ML estimates for known or invented materials.

Crystal, Space group, System, Method, Remark, Result
VN(100)/ML WS₂, -, -, ML-r²SCAN+rVV10 with HSE06 band edges, this method failed a lab check, Schottky barrier Φ_n 0.3 eV
BaVSF₅, Imm2, -, ML-r²SCAN+U, without LO-TO splitting, ω_max(Γ) 719 cm⁻¹
a-Se₀.₄₉As₀.₃Ga₀.₂₁, -, -, ML-r²SCAN+rVV10, a learned potential made the glass, ΔE_form -0.3 eV/atom
Ti(0001) on Hf-ended HfB2(0001) (aluminium diboride structure), -, -, ML-r²SCAN+rVV10, this method failed a lab check, work of separation W_sep 4.5 J/m2
"(Gd,La)O_x-inserted amorphous SiO₂/HfO₂ (inserted cations: 75% Gd, 25% La)", -, -, ML-DFT (r2SCAN), a learned potential made the glass; this method failed a lab check; the HfO2 is largely crystalline, V_th shift -0.51 V
Mg₃CrN₄, Fmm2, -, ML-DFT (r2SCAN), -, r2SCAN high-frequency relative permittivity 6.4
CrB on Cd2SeTe(110), -, -, ML-r²SCAN with HSE06 band edges, this method failed a lab check, Schottky barrier Φ_n -0.3 eV
Co₅Ni₂Pt₅, P4/mmm, -, ML-DFT (r2SCAN), -, plasma frequency ω_p 5.9 eV
Ba₂HgSe₂, Cmcm, at a temperature of 300 K, ML-r²SCAN+rVV10, -, lattice contribution to thermal conductivity in the isotopically pure limit 1.2 W/m·K
Ba10Sr3Ca2Y9, Immm, -, ML-DFT (r2SCAN), -, bulk elastic modulus 15 GPa
Zr₂NiGa₃, R3̄m, (011̄8) surface, ML-DFT-PBEsol, -, γ_surf 1.8 J/m2
Er₂GaAl₄, Cmcm, (0 1 0) surface, ML-DFT (r2SCAN), -, γ_surf 1.2 J/m2
Ba₃Ca₂Si₂Se₆O, P2₁/c, -, ML-hybrid DFT (HSE06), -, ε_∞ 5.4
Mo₅Co₆, P6₃/mcm, (112̄3) surface, ML-DFT (r2SCAN), -, work function Φ 4.5 eV
La₇ScAl₂In₅Ga₄, Cm, -, ML-DFT (r2SCAN), -, predicted E_gap 0.0 eV
a-Se₀.₇₄Sb₀.₂₆, -, -, ML-r²SCAN+D3, a learned potential made the glass, predicted E_g excluding tail states 1.0 eV
CdHg₂B₂Te, P6₃/mmc, -, ML-DFT (r2SCAN), -, bulk elastic modulus 51 GPa
Sc₂₃MoZnSe₂₃S₂₄, P1, -, ML-DFT (r2SCAN), -, shear modulus 30 GPa
amorphous Si79Sr15Al6 oxide, -, -, ML-r²SCAN+rVV10, a learned potential made the glass, density 2.7 g/cc
LaFe₂GeN, Cmcm, "neutral V_{N}, at the N-rich extreme", ML-DFT (r2SCAN), -, defect formation enthalpy ΔH_f 2.9 eV
Na₂ZnSiSe₄, I4̄, "S_{Se}, growth conditions most conducive to defect formation", ML-r²SCAN with HSE06 band edges, further charges may be stable, defect formation energy E^f for a mid-gap Fermi level 0.2 eV
AlMo2P6, C222, -, ML-DFT (r2SCAN), -, predicted E_gap 0.0 eV
LiAlSiS₄, C222₁, -, ML-r²SCAN+rVV10, -, bulk elastic modulus 32 GPa
LiBa₂OsN₄, P2₁/m, "neutral V_{N}, at the N-rich extreme", ML-DFT (r2SCAN), -, defect formation enthalpy ΔH_f 1.3 eV